# Predictions of a model fitted to DFT for possibly hypothetical materials

Calculations on a (1 1 1) slab of Li2RhAl [F-43m] with ML-DFT (r2SCAN) yield a work function φ of 2.93 eV. Calculations on a (1 0 0) slab of Sr13Al16 [I-43m] with ML-DFT (r2SCAN) yield a work function φ of 2.83 eV. With ML-DFT (r2SCAN), we obtain for a (1 1 0) slab of Ga2FeCd2 [I4/mmm] a work function φ of 4.21 eV. With ML-r2SCAN+rVV10, we obtain for a (3 1 1) slab of iron [Fd-3m] a work function φ of 4.07 eV. Calculations on the (100) surface of PdPtAl2 [P4/mmm] with ML-r2SCAN+rVV10 yield a work function φ of 4.55 eV. Calculations on a (0 1 0) slab of Ba3LaBi5Pt3 [Pnma] with ML-r2SCAN+rVV10 yield a work function φ of 3.45 eV. With ML-DFT (r2SCAN), we obtain for a (11-20) slab of PrTiN2 [R-3m] a work function φ of 2.11 eV. Calculations on a (1 1 2) slab of La10Ga9Ge5 [I41/amd] with ML-DFT (r2SCAN) yield a work function φ of 3.07 eV.